Calculated results with some random noise added

| Compound | Space group | System | Theory | Result |
|---|---|---|---|---|
| corundum (Al2O3) | - | nearest-neighbor pair of Zr in place of one Al atom and La in place of one Al atom | approximate HSE06 | binding energy (positive if they attract) (between neutral defects) 0.19 eV |
| InGaZnO4 | P2/m | H_i interstitial next to an oxygen interstitial, an ordered alloy | approximate HSE06 | binding energy with pair and constituents neutral 0.61 eV |